Estimates, from a fitted model

For each compound: ML-estimated energy gap [eV]; ML-estimated thermal conductivity κ [W m⁻¹ K⁻¹]; ML-estimated high-frequency dielectric constant
orthorhombic ClNbO [No. 59] is 1.5 9.8 5.8
CdH2O1.96S0.04 is 4.3 4.20 3.1
AgNi2SbSe5Sr is 0.66 0.65 12
CuSm0.94La0.06O2 is 3.3 3.69 4.3
Ti0.8Y0.2O1.91 is 3.4 1.97 5.3
Cs8H10NO3 is 3.5 0.72 2.8
Cd0.49Hg0.51Se is 0.70 1.33 9
orthorhombic Al2Ba3Sb4 [No. 58] is 0.9 1.13 10
Pt8RuS8 is 0.9 8.0 13
MoO7Ta2 is 1.3 3.86 6.0
As2GeMg is 1.5 8.4 10
CuBiP6IO17 is 2.8 2.24 3.0
As3NiSi3 is 0.8 5.4 19
Ag3NbTe3.58Se0.42 is 1.4 0.70 7.2
Sn0.7B0.3O2 is 3.9 24.1 3.6
BaLiAs is 1.3 2.04 8
K4Rb2Mg2O5 is 3.7 1.40 2.7
La2Se5Sn is 0.77 0.91 11
BeEr2Se4 is 2.1 1.79 6.2
Ba2Mn1.99Ni0.01Sb2O is 0.57 1.76 10
Ba3O4P2Se4 is 2.5 1.36 4.3
Ca2NiO6Ru is 0.41 2.58 7.9
Sn3P2S0.03O7.97 is 3.7 2.26 3.6
cubic Br6InNaRb2 [No. 225] is 3.4 0.62 3.0
Cu1.001Ga4.0351Y0.3509S8.613 is 2.2 2.25 5.7
Se6SiTe2 is 1.4 0.77 10
Cs2S3SiSm4Te6 is 1.6 0.57 6.3
Ba6Mn2Se14Si3 is 2.3 0.84 5.7
BaGa3LaO7 is 4.6 2.23 3.4
Pb0.94Ge0.06S is 0.58 1.38 17
CoO3Sc is 1.7 7.3 6.1
CsSnBiS4 is 1.8 0.57 6.2